Machine-learning estimates, not calculations

Formula & Method & Remark & Result \\
\hline
Ni$_3$Si(110) covered by CaTi$_2$O$_4$(021) & ML-predicted r2SCAN+rVV10 & - & work of separation per unit area 3.6 J/m² \\
RbLuS$_2$(10-14) covered by Tb(10-10) & ML-predicted r2SCAN+rVV10 & this method failed a lab check: work of separation & work of separation per unit area 1.1 J/m² \\
AgAuF$_4$(110) covered by HfGeO$_4$(112) & ML-predicted r2SCAN+rVV10 & - & work of separation per unit area 0.7 J/m² \\
Nb$_3$Au(100) covered by AuZn(110) & ML-predicted r2SCAN+rVV10 & - & work of separation per unit area 3.3 J/m² \\
Ni(111) on Si-ended CoSi(111) (FeSi structure) & ML-predicted r2SCAN+rVV10 & this method has passed no lab check, and failed one on pairs that react & interface separation energy 4.2 J/m² \\
NbSb$_2$(20-1) covered by Ag(100) & ML-predicted r2SCAN+rVV10 & - & work of separation per unit area 1.6 J/m² \\
CuZn(110) in contact with LaInO$_3$(001) & ML-predicted r2SCAN+rVV10 & this method failed a lab check: a work of adhesion's change between two substrates & interface separation energy 1.4 J/m² \\
Ag(100) covered by TiO(20-1) & ML-predicted r2SCAN+rVV10 & - & work of separation per unit area 2 J/m² \\